InGeO₃ (P3̄1m) by ML-DFT-r2SCAN → electronic permittivity by r2SCAN 3.9
LiPm₈Tl₃Te₄ (P2₁2₁2₁) by ML-DFT-r2SCAN → shear modulus 30 GPa
MgNb₅InSb (Pbam) by ML-r2SCAN+rVV10 → formation energy -0.2 eV per atom
HoCoF₆ (C2) by ML-r2SCAN+U (remark: without LO-TO splitting) → highest zone-center phonon 615 cm⁻¹
RbTl3(TeO4)2 (P-3m1) by ML-DFT-r2SCAN → hole mass 3.2 m_e
LiSn₂ (Cmcm), (110) face by ML-DFT-r2SCAN → work function 3.8 eV
K2GeSe3 (P21/c) by ML-r2SCAN+rVV10 → hole mass 2.5 m_e
BaSe (Fm3̄m), V_Ba migration, ion charge: 2, path: the easiest by ML-r2SCAN+rVV10 on a learned potential's paths → migration barrier 1.8 eV